Machine-learning estimates (not calculations)

compound; functional; interface dipole potential step ΔV [eV]
CaMoO4(001)/Si(100) stack; ML-r2SCAN+rVV10; -0.80
PbTe(110)/AlAs(110) stack; ML-r2SCAN+rVV10; -0.70
InGa3N4(010) [wurtzite (11-20)]/SrCO3(100) stack, coincidence cell 3; ML-r2SCAN+rVV10; 0.86
Pnma CaTiO3(010) on Fm-3m Rb2Te(111); ML-r2SCAN+rVV10; 1.71
AlF3(11-20)/AgScSe2(10-10) stack; ML-r2SCAN+rVV10; 1.38
MgV2O6(001)/Bi2Se3(0001) stack; ML-r2SCAN+rVV10; 0.13
Cu2MgSiSe4(010)/Si2N2O(110) stack; ML-r2SCAN+rVV10; -0.55
F-43m ZnSe(100) on Pc Ag2ZnSiS4(010); ML-r2SCAN+rVV10; -0.06